Properties predicted by machine learning (not calculations):

an ML model of a dielectric-dependent hybrid + spin-orbit coupling gives PbZr0.75Sn0.25O3/LaScO3 on Ba0.5Pb0.5Hf0.5Ti0.5O3(001) (remark: this method failed a lab check) an E$_v$(PbZr$_{0.75}$Sn$_{0.25}$O$_3$) - E$_v$(LaScO$_3$) of 0.69 eV.